ML estimates for materials that may not exist (not first-principles results)

* Na(110) on Nb2C(01−11) (anti-CdI2 structure): ML-r²SCAN+rVV10 (remark: this method failed a lab check) work of separation 1.1 J/m²
* lithium niobate-structured LiNbO3 (11−20) with a Ti (0001) overlayer: ML-r²SCAN+rVV10 (remark: this method failed a lab check) work of separation 3.5 J/m²